Estimated by a model fitted to DFT

Task: estimate the surrogate r²SCAN+rVV10 result for hexagonal PbI2 (0001) on top of cubic Rb2SnCl6 (111).
Answer: work of separation (WoS) 0.18 J/m^2

Task: estimate the surrogate r²SCAN+rVV10 result for tetragonal FeNi (101) on top of tetragonal CuAlS2 (101) (remark: this method failed a lab check: work of separation).
Answer: work of separation (WoS) 1.66 J/m^2

Q: What does surrogate r²SCAN+rVV10 give for oP10-CrB4 (101) on top of orthorhombic Cr3C2 (100)?
A: The work of separation (WoS) is 4.49 J/m^2.

Q: What does surrogate r²SCAN+rVV10 give for cubic Pd13Te3 (111) on top of monoclinic CaGa4O7 (20-1) (remark: this method failed a lab check: work of separation)?
A: The work of separation (WoS) is 1.66 J/m^2.

Task: estimate the surrogate r²SCAN+rVV10 result for cubic V3Si (110) on top of TaN (10-11) [P-6m2].
Answer: work of separation (WoS) 4.48 J/m^2

Q: What does surrogate r²SCAN+rVV10 give for a film of Re (0001) on B-terminated Mo2B (001) (remark: this method has passed no lab check, and failed one on pairs that react)?
A: The interfacial cleavage energy is 5.42 J/m^2.

Task: estimate the surrogate r²SCAN+rVV10 result for P-3m1 SrMg2As2(10-11) on P-3m1 BaMg2P2(10-11).
Answer: work of separation (WoS) 1.31 J/m^2

Q: What does surrogate r²SCAN+rVV10 give for orthorhombic PbBi2S4 (001) on top of tetragonal BiOCl (001)?
A: The work of separation (WoS) is 0.29 J/m^2.

Q: What does surrogate r²SCAN+rVV10 give for tetragonal TiH2 (101) on top of trigonal Cs2PtC2 (11-20) (remark: this method failed a lab check: work of separation)?
A: The work of separation (WoS) is 0.88 J/m^2.

Q: What does surrogate r²SCAN+rVV10 give for rhombohedral Al2O3 (0001) on top of cubic KMgF3 (110)?
A: The work of separation (WoS) is 1.33 J/m^2.

Q: What does surrogate r²SCAN+rVV10 give for α2-Ti3Al (0001) on top of tetragonal Ba2CaWO6 (101) (remark: this method failed a lab check: work of separation)?
A: The work of separation (WoS) is 1.65 J/m^2.

Task: estimate the surrogate r²SCAN+rVV10 result for monoclinic ZnSiO3 (100) on top of orthorhombic GdAlO3 (110).
Answer: work of separation (WoS) 1.95 J/m^2